Estimated by a model fitted to DFT

## theta-Al2O3, defect pair of Li incorporated on the Al sublattice and an O vacancy defect
surrogate HSE06 hybrid DFT results
remark: shallow levels aren't counted
ε(2+/+) − E_v: 0.18 eV

## rutile SnO2 (P42/mnm), Ca on Sn's site next to Li on Sn's site
ML-predicted HSE06 hybrid DFT results
remark: shallow levels aren't counted
ε(2-/3-) − E_v: 2.11 eV

## antiferrodistortive SrTiO3, defect pair of Ga incorporated on the Sr sublattice and a Cr interstitial
ML-HSE06 hybrid DFT results
remark: shallow levels aren't counted
ε(4+/3+) − E_v: 1.5 eV

## β-Si3N4 (P63/m), defect pair of Al incorporated on the Si sublattice and Sn incorporated on the Si sublattice
ML-estimated HSE06 hybrid DFT results
remark: shallow levels aren't counted
ε(-/3-) − E_v: 4.64 eV